Machine-learning estimates, not calculations

Task: estimate the ML-estimated r²SCAN+rVV10 result for the bcc Na (110)/cubic ZrRh3 (100) interface.
Answer: separation work 1.49 J m-2

Task: estimate the ML-estimated r²SCAN+rVV10 result for the α-V2C (110)/tetragonal CuAlS2 (110) interface (remark: this method failed a lab check: work of separation).
Answer: separation work 2.8 J m-2

Task: estimate the ML-estimated r²SCAN+rVV10 result for the L12 Ni3Si (110)/tetragonal Bi2O2Se (103) interface (remark: this method failed a lab check: work of separation).
Answer: separation work 2.05 J m-2

Task: estimate the ML-estimated r²SCAN+rVV10 result for the tetragonal Ti2N (210)/β-Ta2N (0001) interface.
Answer: separation work 5.14 J m-2

Task: estimate the ML-estimated r²SCAN+rVV10 result for P63/mmc Zr2InN(0001) on R-3c TeO3(0001) (remark: this method failed a lab check: work of separation).
Answer: separation work 7.97 J m-2

Task: estimate the ML-estimated r²SCAN+rVV10 result for the fcc Cu (100)/orthorhombic MgSiN2 (120) interface (remark: this method failed a lab check: work of separation).
Answer: separation work 2.13 J m-2

Q: What does ML-estimated r²SCAN+rVV10 give for the hexagonal MoTe2 (0001)/tetragonal Ba2ZrO4 (001) interface?
A: The separation work is 0.37 J m-2.

Task: estimate the ML-estimated r²SCAN+rVV10 result for the rhombohedral AlF3 (11-20)/orthorhombic BaTiO3 (010) interface.
Answer: separation work 1.43 J m-2

Q: What does ML-estimated r²SCAN+rVV10 give for the α-V3S (110)/cubic TiW (111) [bcc (111)] interface?
A: The separation work is 3.96 J m-2.

Q: What does ML-estimated r²SCAN+rVV10 give for the hexagonal Ti (10-10)/C15 LuIr2 (110) interface?
A: The separation work is 5.58 J m-2.

Q: What does ML-estimated r²SCAN+rVV10 give for the TiB (210)–Pt (111) interface (remark: this method has passed no lab check, and failed one on pairs that react)?
A: The ideal work of separation (W_sep) is 5.37 J m-2.

Task: estimate the ML-estimated r²SCAN+rVV10 result for the δ-Ni2Si (101)/rhombohedral RbSmS2 (0001) interface (remark: this method failed a lab check: work of separation).
Answer: separation work 0.45 J m-2